Ge32H22O2 (P-1) by ML-r2SCAN+rVV10 -> hole mass 0.79 m_0
Fr2Lu4Fe2NiO10 (Pna21) by ML-r2SCAN+U -> hole mass 13.8 m_0
Cs2(SH)Cl (P4/nmm) by ML-r2SCAN+rVV10 -> hole mass 5.9 m_0
LiBaY(BO3)2 (I-4m2) by ML-r2SCAN -> hole mass 1.94 m_0
RaCd3Te4O8F8 (P-1) by ML-r2SCAN -> hole mass 8.0 m_0
Na2SiAs2 (Ibam) by ML-r2SCAN -> hole mass 0.80 m_0
Zn2SeO4 (P-1) by ML-HSE06 -> hole mass 2.75 m_0
Be26GeS27 (F-43m) by ML-r2SCAN -> hole mass 1.26 m_0